* MgMn3B8F32 (010) in No. 14, from the bulk band edges: ML-HSE ionization energy 9.4 eV
* Na2NiTiO4 in P2/m, (102) surface, from the bulk band edges: ML-HSE ionization energy 5.2 eV
* Sr2Zn(BO3)2 (001) in No. 14, from the bulk band edges: ML-r²SCAN ionization energy 5.4 eV
* CaSc2MoO6 (10-1) in No. 14, from the bulk band edges: ML-r2SCAN+U ionization energy 4.3 eV
* MgBe2Se3 (010) in No. 44, from the bulk band edges: ML-HSE ionization energy 6.4 eV
* Rb3W2Cl9 (10-10) in No. 194, from the bulk band edges: ML-r2SCAN+U+rVV10 ionization energy 5.5 eV
* BaSiO3 (11-1) in No. 15, from the bulk band edges: ML-r²SCAN ionization energy 6.4 eV
* CsMnBr3 (11-20) in No. 194, from the bulk band edges: ML-HSE ionization energy 6.9 eV
* TaOBr3 (111) in No. 11, from the bulk band edges: ML-r²SCAN ionization energy 7.4 eV
* SnGeO3 (010) in No. 13, from the bulk band edges: ML-HSE ionization energy 5.8 eV
* CdSiP2 (101) in No. 122, from the bulk band edges: ML-HSE ionization energy 5.2 eV
* SrMg3GeN4 (11-2) in No. 8, from the bulk band edges: ML-r²SCAN ionization energy 4.0 eV
* CuWF6 in P-1, (011) surface, from the bulk band edges: ML-r2SCAN+U ionization energy 6.7 eV
* Rb5InPb8 (10-11) in No. 166, from the bulk band edges: ML-HSE ionization energy 2.5 eV
* GeTe (101) in No. 62, from the bulk band edges: ML-r2SCAN+rVV10 ionization energy 4.6 eV
* ZnAlAsSe (11-20) in No. 160, from the bulk band edges: ML-HSE ionization energy 5.9 eV